Formula  Symmetry  Theory  Remark  Result
a-Sr0.6Mg0.4O/4H-SiC gate stack  -  ML-r²SCAN with hybrid band edges  a learned potential made the glass; this method failed a lab check  ΔEc (Sr0.6Mg0.4O1 relative to 4H-SiC) -0.29 eV
ZnUS3  C2/m  ML-DFT-r2SCAN  -  bulk modulus B 60 GPa